Machine-learning estimates for real and hypothetical materials.

## CaTaSbO6 in P-31c
ML-HSE06 with spin-orbit coupling where it matters results
electron band mass: 0.82 mₑ

## Y3ThN4 in R-3m
ML-r²SCAN results
electron-phonon resistivity at 300 K: 24.6 micro-ohm cm

## NaCl-type LaBi(100)/tetragonal Ba2HfS4(001) contact
ML-r²SCAN+rVV10 with HSE06 band edges results
remark: this method failed a lab check
Schottky barrier height for electrons: -0.31 eV

## monolayer GaS on a Re(0001) electrode
ML-r²SCAN+rVV10 results
unrelaxed work of adhesion: 1.08 J/m^2

## Tl2Mn2VSe4 in C2/m, (131) facet
an ML model of the study of adsorption in HSE06+D4 (starting from r²SCAN's structures) results
E_ads(O) from HSE06+D4: 0.60 eV

## CaAu2Bi in Fm-3m
ML-r²SCAN results
ΔEf: -0.52 eV atom⁻¹

## SiMgScON glass (22.6 at.% Si, 12.5 at.% Mg, 5.2 at.% Sc, 47.7 at.% O and 11.9 at.% N)
ML-r²SCAN results
remark: a learned potential made the glass
formation energy per atom (ΔEf): -2.61 eV atom⁻¹

## Ag–Si–As glass (6 at.% Ag, 50 at.% Si and 44 at.% As)
ML-r²SCAN results
remark: a learned potential made the glass
ε(0): 16.6

## Li4Ti5V3O16 in P2/m
ML-HSE06 results
optical dielectric constant: 5.76

## KTa0.75Sb0.25O3–Sr0.5Ca0.5Sn0.75Ge0.25O3 heterointerface on LaAl0.5Ga0.5O3(001)
an ML model of a dielectric-dependent hybrid with spin–orbit coupling results
remark: this method failed a lab check
electron barrier from KTa0.75Sb0.25O3 into Sr0.5Ca0.5Sn0.75Ge0.25O3: 0.41 eV

## PdY7Br12 in I4_1
ML-HSE06 results
predicted E_gap: 0.26 eV

## Co6TiSe10S4 in R3
ML-r²SCAN+rVV10 results
compression modulus: 100 GPa

## IrSe2 in Pbcn, (210) surface
ML-r²SCAN results
surface energy per unit area: 0.70 J/m^2

## KZr2Ti3NbO13 in P-1, (100) facet
ML-r²SCAN results
IP: 6.08 eV

## lead bismuth niobium tungsten oxide glass (Bi/(Pb+Bi+Nb+W) = 0.29, Nb/(Pb+Bi+Nb+W) = 0.21, W/(Pb+Bi+Nb+W) = 0.12)
ML-r²SCAN+rVV10 results
remark: a learned potential made the glass
formation energy per atom (E_form): -1.92 eV atom⁻¹

## ITZO glass (Sn:In:Zn = 45:43:12)
ML-r²SCAN results
remark: a learned potential made the glass
ε(0): 15.4

## HfSc3Tl3AgSbS9 in R3, (11-20) facet
ML-r²SCAN results
surface energy per unit area: 0.47 J/m^2

## B5As3S3 in P2_1, temperature: 300
ML-r²SCAN results
Tr(κL)/3 of the isotopically pure material at 300 K (BTE, r2SCAN functional): 79 W m-1 K-1

## CsHf2(AsO4)3 in R-3c
ML-DD-RSH-CAM with spin-orbit coupling results
predicted E_gap: 8.77 eV

## Sr2H3Cl in P-3m1
ML-r²SCAN results
predicted E_gap: 2.53 eV

## NiTi2O5 in Cmcm
ML-r²SCAN+U and PBEsol+U results
static dielectric constant ε0: 24.0

## Al6CrCu6S2O22 in P2_1/c
ML-r²SCAN and HSE06 results
optical dielectric constant: 3.79

## palladium (Pd), dilute Ca dopant
ML-r²SCAN results
E_sol relative to the pure solute element: -1.88 eV

## ScSiSe3 in R-3, N on Se's site, in the growth that favours it most
ML-r²SCAN+rVV10 with HSE06 band edges results
remark: further charges may be stable
defect formation energy with EF halfway between the VBM and CBM: 2.50 eV

## IrTa4P5 in Cmcm
ML-r²SCAN results
ΔEf: -0.78 eV atom⁻¹

## TiNbCAs in P6_3mc
ML-r²SCAN results
predicted E_gap: 0.00 eV

## C in P63/mmc, dilute Co solute
ML-r²SCAN+rVV10 results
E_sol relative to the pure solute element: 5.32 eV

## MgBeSn2As4 in I-4, C_As center
ML-HSE06 results
remark: further charges may be stable
transition level ε(-/0) measured from the VBM: 0.02 eV

## BaTiO3–K0.5Ag0.5TaO3 heterointerface on KTaO3(001)
an ML model of a dielectric-dependent hybrid with spin–orbit coupling results
remark: this method failed a lab check
hole barrier from BaTiO3 into K0.5Ag0.5TaO3: 0.12 eV

## elemental tantalum (Ta) in Fm-3m, dilute Cu dopant
ML-r²SCAN results
E_sol relative to the pure solute element: 0.70 eV

## ordered Ga0.5Al0.5Sb in R3m, V_Sb center
ML-r²SCAN+rVV10 with HSE06 band edges results
remark: further charges may be stable
transition level ε(0/+) measured from the VBM: 0.36 eV

## monolayer GaSe on a ZrSiS electrode
ML-r²SCAN+rVV10 with HSE06 band edges results
remark: this method failed a lab check
Schottky barrier height for electrons: 1.49 eV